A fitted model's guesses for possibly hypothetical materials:

According to ML-r2SCAN, the (001) face of strontium metaphosphate (space group No. 51) has a tensile surface stress averaged over directions of 0.46 N/m.